Estimated by a model fitted to DFT

Pnma SrCaGe(001)/Imm2 SrSi$_{6}$N$_{8}$(010) interface by estimated r²SCAN+rVV10 → work of separation W$_{sep}$ 1.63 J/m^2
Fm-3m iridium(111)/F-43m beryllium selenide (111)A interface by estimated r²SCAN+rVV10 (remark: this method failed a lab check: work of separation) → work of separation W$_{sep}$ 1.96 J/m^2
I4/mmm TiAl3(112) on Pm-3m ZrRh3(110) by estimated r²SCAN+rVV10 → work of separation W$_{sep}$ 4.7 J/m^2
Pm-3m LaPd$_{3}$(110)/P-62m SrP(10-10) interface by estimated r²SCAN+rVV10 (remark: this method failed a lab check: work of separation) → work of separation W$_{sep}$ 2.21 J/m^2
F-43m ZnTe(111)A on P63/mmc MoSe2(0001) by estimated r²SCAN+rVV10 → work of separation W$_{sep}$ 0.26 J/m^2
niobium pentoxide (100) (B-type pentoxide type)–AgMg(110) interface by estimated r²SCAN+rVV10 (remark: this method failed a lab check: a work of adhesion's change between two substrates) → work of separation W$_{sep}$ 1.35 J/m^2
Pm-3m HfRu(110)/P-6m2 molybdenum phosphide (0001) interface by estimated r²SCAN+rVV10 → work of separation W$_{sep}$ 4.86 J/m^2
F-43m VFeSb(110) on Fdd2 Sr3As4(110) by estimated r²SCAN+rVV10 → work of separation W$_{sep}$ 1.99 J/m^2